Neural-network predictions for known or invented materials.

Na3La in P63/mmc by ML-r2SCAN+rVV10 -> predicted electronic band gap 0.0 eV
SrV15GeWO24 in P-1 by ML-r2SCAN+U -> predicted electronic band gap 0.5 eV
SeV(HPO3)2 in Cmc21, T = 300 K by ML-r2SCAN+U -> monoisotopic lattice thermal conductivity 3.1 W/mK
Sc3Cu3Bi4 in I-43d by ML-r²SCAN -> effective mass of a hole (m*h) 1.0 m0
Co2TiTeO6 in Pnn2 by ML-r²SCAN -> incompressibility 109 GPa
Sr0.6Zr0.4O1.4 deposited on 4H-SiC by ML-r2SCAN with hybrid band edges (remark: a learned potential made the glass; this method failed a lab check) -> conduction band offset ΔEc (positive if lower in 4H-SiC) -0.1 eV
Al3Fe8Cu3Te5Se9 in I212121 by ML-r2SCAN+rVV10 (remark: without LO-TO splitting) -> top zone-centre optical mode 348 1/cm
InGa12Sn4BiTe25 in Cmc21 by ML-HSE06 -> predicted electronic band gap 1.2 eV
KAlSe2 in I4/mcm by ML-HSE06+D3 -> formation enthalpy -1.3 eV/atom
GeW2S6 in P31m by ML-r2SCAN and r2SCAN+rVV10 -> high-frequency dielectric constant ε∞ 10
IrGa contact to AlGaN2(000-1) by ML-r2SCAN with HSE06 band edges (remark: this method failed a lab check) -> Schottky barrier Φn 2.1 eV
largely disordered AuRu on top of HfO2 by ML-r²SCAN (remark: a learned potential made the glass; this method failed a lab check) -> EWF 4.9 eV
crystalline ScGaN2 on amorphous Al2O3 with 7 O/nm² between them by ML-r²SCAN (remark: a learned potential made the glass) -> W_sep (unrelaxed) 3.1 J/m^2
Mg2In5CuIrPd13 in Cmmm by ML-r²SCAN -> plasma frequency 3.9 eV
RbGdIn4Br8 in I-4 by ML-r²SCAN -> ion-clamped dielectric constant (r²SCAN) 4.6
Mg3Cr2Al18 in Fd-3m, neutral missing Al atom (v_Al), at the Al-rich extreme by ML-r²SCAN -> formation energy 0.6 eV
KNaAuP in P21/m by ML-DD-RSH-CAM with spin-orbit coupling -> predicted electronic band gap 1.4 eV
P63/mmc Ho(10-10) on P4/mmm TaRu(101), fit 3 by ML-r2SCAN+rVV10 (remark: this method failed a lab check) -> work of separation 3.4 J/m^2
Fd-3m Ge(100) with a P6/mmm YCu5(11-21) overlayer by ML-r2SCAN+rVV10 (remark: this method failed a lab check) -> work of separation 2.4 J/m^2
SbVO4 in Cmcm, (101) facet by ML-RPBE -> RPBE-calculated hydrogen adsorption energy ΔE_H* -0.2 eV
LaZnSbO in P4/nmm, (210) facet by ML-r²SCAN -> ionization potential 3.5 eV
amorphous Li59Si34Al7 oxide by ML-r2SCAN+rVV10 (remark: a learned potential made the glass) -> gravimetric density 2.4 g cm⁻³
Al10In4Ga2Cu5F3 in P31m by ML-r²SCAN -> plasma frequency 4.8 eV
SrMgPd2 in R-3m by ML-r²SCAN -> incompressibility 56 GPa